Surrogate-model predictions

P21/m HfTe3(001) on Fm-3m NbN(100)
functional: surrogate r2SCAN+rVV10
work per unit area to separate the interface into two free surfaces: 1.1 J m⁻²

P6/mmm VB2(10-11) grown on Pnma Ru4Si3(001)
functional: surrogate r2SCAN+rVV10
work per unit area to separate the interface into two free surfaces: 3.5 J m⁻²

P2_1/m NbSe3(10-1) grown on P-3m1 Nd2O3(0001)
functional: surrogate r2SCAN+rVV10
remark: this method failed a lab check: work of separation
work per unit area to separate the interface into two free surfaces: 0.4 J m⁻²

Im-3m W(100) on P4/nmm HfSiS(001)
functional: surrogate r2SCAN+rVV10
work per unit area to separate the interface into two free surfaces: 2.5 J m⁻²

Cmcm TiSi2(010) grown on Pm-3m LuPd(110)
functional: surrogate r2SCAN+rVV10
work per unit area to separate the interface into two free surfaces: 2.9 J m⁻²

I4/mmm WSi2(110) grown on I4/mmm ZrH2(101)
functional: surrogate r2SCAN+rVV10
work per unit area to separate the interface into two free surfaces: 2.9 J m⁻²

Fm-3m Au(100) on P63/mmc CuScO2(11-22)
functional: surrogate r2SCAN+rVV10
remark: this method failed a lab check: work of separation
work per unit area to separate the interface into two free surfaces: 1.4 J m⁻²

Fd-3m ScNi2(100) grown on Fm-3m BaSe(100)
functional: surrogate r2SCAN+rVV10
remark: this method failed a lab check: work of separation
work per unit area to separate the interface into two free surfaces: 1.5 J m⁻²

corundum-type In2O3(11−20) covered by CuZn(110)
functional: surrogate r2SCAN+rVV10
remark: this method failed a lab check: a work of adhesion's change between two substrates
reversible work per unit area to separate the interface into two free surfaces: 1.3 J m⁻²

P21/m TaS3(10-2) on P21/m Nb2Se3(10-1)
functional: surrogate r2SCAN+rVV10
work per unit area to separate the interface into two free surfaces: 0.4 J m⁻²

I-42d CuInS2(101) grown on I4/mmm K2HgO2(001)
functional: surrogate r2SCAN+rVV10
work per unit area to separate the interface into two free surfaces: 0.3 J m⁻²

P4/nmm HfSiS(001) on Pm-3m BaSnO3(110)
functional: surrogate r2SCAN+rVV10
remark: this method failed a lab check: work of separation
work per unit area to separate the interface into two free surfaces: 1.1 J m⁻²

Fm-3m Cu(110) grown on Cmcm YSi(010)
functional: surrogate r2SCAN+rVV10
work per unit area to separate the interface into two free surfaces: 2.6 J m⁻²

MgO(001) covered by Al3Sc(111)
functional: surrogate r2SCAN+rVV10
remark: this method failed a lab check: a work of adhesion's change between two substrates
reversible work per unit area to separate the interface into two free surfaces: 0.7 J m⁻²

Fm-3m Rh2P(111) grown on R-3m RbLuO2(10-14)
functional: surrogate r2SCAN+rVV10
remark: this method failed a lab check: work of separation
work per unit area to separate the interface into two free surfaces: 0.9 J m⁻²

V-terminated V2AlC(0001) covered by Ce(111)
functional: surrogate r2SCAN+rVV10
remark: this method has passed no lab check, and failed one on pairs that react
reversible work per unit area to separate the interface into two free surfaces: 3.4 J m⁻²